Estimates from a network trained on simulations.

Within ML-HSE06 + SOC, the InGaAs (12.5% In)/InP heterojunction (substrate: GaAs(110)) (remark: this method failed a lab check) is found to have a VBO (In0.125Ga0.875As − InP) of 0.3 eV.

the GaSb/GaAs heterojunction (substrate: InP(001)) was studied in ML-HSE06 + SOC (remark: this method failed a lab check), where its VBO (GaSb − GaAs) equals 0.7 eV.

Within ML-HSE06 + SOC, In0.6875Al0.0625Ga0.25As/In0.6875Al0.3125As on In0.9375Al0.0625As(001) (remark: this method failed a lab check) is found to have a VBO (In0.6875Al0.0625Ga0.25As − In0.6875Al0.3125As) of 0.1 eV.

the GaPSb (62.5% Sb)/In0.25Ga0.75As0.6875P0.3125 heterojunction (substrate: GaAs(110)) was studied in ML-HSE06 + SOC (remark: this method failed a lab check), where its VBO (GaP0.375Sb0.625 − In0.25Ga0.75As0.6875P0.3125) equals 0.7 eV.

Within ML-HSE06 + SOC, In0.0625Ga0.9375As0.8125Sb0.1875/In0.375Al0.125Ga0.5P on GaAs(001) (remark: this method failed a lab check) is found to have a VBO (In0.0625Ga0.9375As0.8125Sb0.1875 − In0.375Al0.125Ga0.5P) of 0.8 eV.

the In0.75Al0.1875Ga0.0625As/InAsP (87.5% P) heterojunction (substrate: GaSb(001)) was studied in ML-HSE06 + SOC (remark: this method failed a lab check), where its VBO (In0.75Al0.1875Ga0.0625As − InAs0.125P0.875) equals 0.2 eV.

the InGaAs (31.25% In)/In0.3125Al0.6875As0.125P0.875 heterojunction (substrate: GaSb(001)) was studied in ML-HSE06 + SOC (remark: this method failed a lab check), where its VBO (In0.3125Ga0.6875As − In0.3125Al0.6875As0.125P0.875) equals 0.5 eV.

the Al0.375Ga0.625As0.8125P0.1875/In0.25Al0.75As0.75P0.25 heterojunction (substrate: GaAs0.75P0.25(110)) was studied in ML-HSE06 + SOC (remark: this method failed a lab check), where its VBO (Al0.375Ga0.625As0.8125P0.1875 − In0.25Al0.75As0.75P0.25) equals 0.1 eV.

Within ML-HSE06 + SOC, the GaAsSb (56.25% Sb)/ZnSe heterojunction (substrate: GaAs(110)) (remark: this method failed a lab check) is found to have a VBO (GaAs0.4375Sb0.5625 − ZnSe) of 1.7 eV.

Cd0.75Mg0.25S0.5Se0.5/In0.25Al0.75As on Al0.5Ga0.5As(001) was studied in ML-HSE06 + SOC (remark: this method failed a lab check), where its VBO (Cd0.75Mg0.25S0.5Se0.5 − In0.25Al0.75As) equals -1.0 eV.

Within ML-HSE06 + SOC, In0.1875Ga0.8125Sb/InAs0.875P0.125 on AlP0.0625Sb0.9375(001) (remark: this method failed a lab check) is found to have a VBO (In0.1875Ga0.8125Sb − InAs0.875P0.125) of 0.7 eV.

the AlGaN (12.5% Al)/InGaN (18.75% In) heterojunction (substrate: AlN(0001)) was studied in ML-HSE06 + SOC (remark: this method failed a lab check), where its VBO (Al0.125Ga0.875N − In0.1875Ga0.8125N) equals -0.4 eV.

the InP/In0.125Al0.75Ga0.125As0.625Sb0.375 heterojunction (substrate: GaP(001)) was studied in ML-HSE06 + SOC (remark: this method failed a lab check), where its VBO (InP − In0.125Al0.75Ga0.125As0.625Sb0.375) equals -0.6 eV.

Within ML-HSE06 + SOC, Zn0.4375Cd0.5625Se/Ge on Ge(001) (remark: this method failed a lab check) is found to have a VBO (Zn0.4375Cd0.5625Se − Ge) of -1.3 eV.

the InAlN (18.75% In)/InAlN (37.5% In) heterojunction (substrate: GaN(10−10)) was studied in ML-HSE06 + SOC (remark: this method failed a lab check), where its VBO (In0.1875Al0.8125N − In0.375Al0.625N) equals -0.3 eV.

the GaAsSb (12.5% Sb)/InAlAs (43.75% In) heterojunction (substrate: InAs(001)) was studied in ML-HSE06 + SOC (remark: this method failed a lab check), where its VBO (GaAs0.875Sb0.125 − In0.4375Al0.5625As) equals 0.5 eV.